ML-DFT-r2SCAN predicts that the (010) surface of RaMgTiO4 (Pca21) (from the bulk band edges) has a VBM depth below vacuum of 5.89 eV.
ML-r2SCAN+rVV10 gives Rb₂HfSe₃(001) (P2₁/m) (from the bulk band edges) a VBM depth below vacuum of 3.72 eV.
ML-r2SCAN+U gives the (100) surface of Ba6Ca2MgMo3O18 (Fm-3m) (from the bulk band edges) a VBM depth below vacuum of 4.87 eV.
ML-r2SCAN+rVV10 predicts that MgBe₂Se₃(100) (Imm2) (from the bulk band edges) has a VBM depth below vacuum of 6.11 eV.
ML-DFT-HSE06 predicts that CaZnCl₄(010) (Pbcn) (from the bulk band edges) has a VBM depth below vacuum of 8.80 eV.
ML-DFT-r2SCAN gives SrZnOSe(001) (Cmc2₁) (from the bulk band edges) a VBM depth below vacuum of 5.03 eV.
ML-DFT-HSE06 gives CdZn₇Se₈(100) (F4̄3m) (from the bulk band edges) a VBM depth below vacuum of 5.93 eV.
ML-DFT-HSE06 gives Cs₂MoSe₄(101) (Pnma) (from the bulk band edges) a VBM depth below vacuum of 5.40 eV.
ML-DFT-r2SCAN predicts that Ca₂As₂O₇(010) (P2₁/c) (from the bulk band edges) has a VBM depth below vacuum of 7.52 eV.
ML-r2SCAN+rVV10 predicts that CHNaN₂(101̄2) (P6₃cm) (from the bulk band edges) has a VBM depth below vacuum of 5.28 eV.
ML-DFT-r2SCAN predicts that MgZrO₃(112̄0) (R3c) (from the bulk band edges) has a VBM depth below vacuum of 7.51 eV.
ML-r2SCAN+rVV10 gives CdZnS₂(112̄0) (R3m) (from the bulk band edges) a VBM depth below vacuum of 6.16 eV.